Bi2O2Se(101)/cubic ZrO2(111) interface / ML-r2SCAN+rVV10 (remark: this method failed a lab check) / work of separation 0.4 J m-2
Pt2Si(112)/Cs2O(0001) interface / ML-r2SCAN+rVV10 (remark: this method failed a lab check) / work of separation 0.7 J m-2
I4/mmm SnF4(001) on Fm-3m TaN(100) / ML-r2SCAN+rVV10 (remark: this method failed a lab check) / work of separation 2.1 J m-2
Sb(0001)/ZnRh2O4(100) interface / ML-r2SCAN+rVV10 (remark: this method failed a lab check) / work of separation 1.9 J m-2
ZrGe2(001)/In4Se3(010) interface / ML-r2SCAN+rVV10 (remark: this method failed a lab check) / work of separation 0.6 J m-2
Pd20Te7(11-20)/BiOBr(001) interface / ML-r2SCAN+rVV10 (remark: this method failed a lab check) / work of separation 0.4 J m-2
cubic ZnS(100)/CuInSe2(101) interface / ML-r2SCAN+rVV10 (remark: this method failed a lab check) / work of separation 1.0 J m-2
Ta2GaC(0001)/VN(100) interface / ML-r2SCAN+rVV10 (remark: this method failed a lab check) / work of separation 3.6 J m-2
HoMg(100)/Ca2SnO4(111) interface / ML-r2SCAN+rVV10 (remark: this method failed a lab check) / work of separation 2.8 J m-2
Ag2SO4(011)/orthorhombic SrZrO3(010) interface, lattice match 2 / ML-r2SCAN+rVV10 (remark: this method failed a lab check) / work of separation 1.3 J m-2
ScNi2(110)/Al(100) interface, lattice match 3 / ML-r2SCAN+rVV10 (remark: this method failed a lab check) / work of separation 3.9 J m-2
Fm-3m Al(110) on Ima2 Sr2In2O5(100) / ML-r2SCAN+rVV10 (remark: this method failed a lab check) / work of separation 2.9 J m-2
Cu(111)/KPrTe2(10-14) interface / ML-r2SCAN+rVV10 (remark: this method failed a lab check) / work of separation 1.1 J m-2
F-43m AlSb(110) on P6/mmm AlB2(0001), fit 2 / ML-r2SCAN+rVV10 (remark: this method failed a lab check) / work of separation 1.4 J m-2
SrBi2Ta2O9(110)/Zn3Mo2O9(001) interface / ML-r2SCAN+rVV10 (remark: this method failed a lab check) / work of separation 1.0 J m-2
C-type Pr2O3(110)/Bi2MoO6(100) interface / ML-r2SCAN+rVV10 (remark: this method failed a lab check) / work of separation 1.3 J m-2
MoB(001)/Al(100) interface, lattice match 2 / ML-r2SCAN+rVV10 (remark: this method failed a lab check) / work of separation 3.5 J m-2
K3AuO(110)/Bi2O2Se(112) interface / ML-r2SCAN+rVV10 (remark: this method failed a lab check) / work of separation 0.9 J m-2
TaTe2(20-1)/Li3NbO4(100) interface / ML-r2SCAN+rVV10 (remark: this method failed a lab check) / work of separation 0.3 J m-2
Fddd RuAl2(111) on R3m GeTe(11-20) / ML-r2SCAN+rVV10 (remark: this method failed a lab check) / work of separation 1.6 J m-2
Fm-3m NiSi2(111) on Pnma SrRuO3(100) / ML-r2SCAN+rVV10 (remark: this method failed a lab check) / work of separation 2.6 J m-2
HfB12(100)/RuAl2(001) interface / ML-r2SCAN+rVV10 (remark: this method failed a lab check) / work of separation 3.4 J m-2
InSb(110)/HgF2(110) interface / ML-r2SCAN+rVV10 (remark: this method failed a lab check) / work of separation 1.6 J m-2
Im-3m Na(110) on Pm-3m SrZrO3(110) / ML-r2SCAN+rVV10 (remark: this method failed a lab check) / work of separation 0.7 J m-2
AgScO2(0001)/WSe2(0001) interface, lattice match 2 / ML-r2SCAN+rVV10 (remark: this method failed a lab check) / work of separation 0.8 J m-2
SrGeO3(10-1)/HfSe3(001) interface / ML-r2SCAN+rVV10 (remark: this method failed a lab check) / work of separation 0.3 J m-2
LaZn(110)/CuGaO2(01-12) interface / ML-r2SCAN+rVV10 (remark: this method failed a lab check) / work of separation 1.7 J m-2
InGaAs2(112) [zincblende (110)]/CoSi(100) interface / ML-r2SCAN+rVV10 (remark: this method failed a lab check) / work of separation 1.5 J m-2
Ni3Sn4(001)/KCl(100) interface, lattice match 2 / ML-r2SCAN+rVV10 (remark: this method failed a lab check) / work of separation 0.3 J m-2
MoSe2(0001)/Ag4SiO4(111) interface / ML-r2SCAN+rVV10 (remark: this method failed a lab check) / work of separation 0.6 J m-2
BaPd(010)/Ba3SnO(110) interface / ML-r2SCAN+rVV10 (remark: this method failed a lab check) / work of separation 0.7 J m-2
R-3m B(10-11) on P63/mmc K3P(10-10), fit 2 / ML-r2SCAN+rVV10 (remark: this method failed a lab check) / work of separation 1.4 J m-2